# Approximate values from a learned model for real and hypothetical materials (not simulated directly)

With ML-HSE06, we obtain for KAc2AgO4 (space group P21) a predicted E_gap of 3.40 eV.

With an ML model of a learned potential, we obtain for amorphous Al2O3-doped SiO2 (14.9 mol% Al2O3) a mass density of 2.29 g/cm³.

With ML-r²SCAN, we obtain for the (1 1 0) facet of Y2ZnGa2O7 (space group Pnnm) a r²SCAN adsorption energy of NH3 of -1.31 eV.

With ML-r2SCAN with HSE06's shift, we obtain for a-Sb48Si43Te9 (remark: a learned potential made the glass; this method failed a lab check) a predicted Tauc band gap of 0.42 eV.